Estimated by a model fitted to DFT

## La(111) on VSi-ended V3Si(001) (A15 structure)
surrogate r2SCAN+rVV10 results
remark: this method has passed no lab check, and failed one on pairs that react
reversible work per unit area to separate the interface into two free surfaces: 3.03 J/m²

## ScRh₃(111) deposited on PdSb₂(111)
surrogate r2SCAN+rVV10 results
work per unit area to separate the interface into two free surfaces: 2.86 J/m²

## NdSe(100) deposited on YGe(001)
surrogate r2SCAN+rVV10 results
work per unit area to separate the interface into two free surfaces: 1.12 J/m²

## TiRu(110) deposited on RbTbSe₂(101̄4)
surrogate r2SCAN+rVV10 results
remark: this method failed a lab check: work of separation
work per unit area to separate the interface into two free surfaces: 1.49 J/m²

## NiAl(111) deposited on PtTe(0001)
surrogate r2SCAN+rVV10 results
work per unit area to separate the interface into two free surfaces: 1.92 J/m²

## SnO₂(101) deposited on Sr₂Sn(100)
surrogate r2SCAN+rVV10 results
work per unit area to separate the interface into two free surfaces: 2.06 J/m²

## Al(100) deposited on CuScS₂(112̄0)
surrogate r2SCAN+rVV10 results
remark: this method failed a lab check: work of separation
work per unit area to separate the interface into two free surfaces: 0.95 J/m²

## Nb₃Au(110) deposited on Sc₂S₃(001)
surrogate r2SCAN+rVV10 results
remark: this method failed a lab check: work of separation
work per unit area to separate the interface into two free surfaces: 2.25 J/m²

## WB₂(0001) deposited on Ti₃AlN(111)
surrogate r2SCAN+rVV10 results
work per unit area to separate the interface into two free surfaces: 6.1 J/m²

## tetragonal PbTiO₃(100) deposited on Nd₂S₃(101)
surrogate r2SCAN+rVV10 results
work per unit area to separate the interface into two free surfaces: 1.41 J/m²

## Cr₂AlC(0001) deposited on In(001)
surrogate r2SCAN+rVV10 results
work per unit area to separate the interface into two free surfaces: 2.98 J/m²

## Hf₃Ge₂(110) deposited on AlSb(110)
surrogate r2SCAN+rVV10 results
remark: this method failed a lab check: work of separation
work per unit area to separate the interface into two free surfaces: 2.1 J/m²